Output of a DFT surrogate for materials that may not exist (not first-principles results):

According to ML-r²SCAN+rVV10, Zr2K4S11 (Pca21) has a m_h* of 4 m_e.